Machine-learning estimates, not calculations

Formula, Theory, Work of separation [J/m²]
film of palmierite-type Sr₃V₂O₈(0001) on wurtzite-derived Zn₂PN₃(100), estimated r2SCAN+rVV10, 1
film of α-W(110) on hexagonal YGa₂(101̄1), estimated r2SCAN+rVV10, 3.4
Fm-3m HoTe(100) on P63/mmc Cd(0001), estimated r2SCAN+rVV10, 0.9
film of tetragonal PaAs₂(001) on bcc Mo(100), estimated r2SCAN+rVV10, 3.1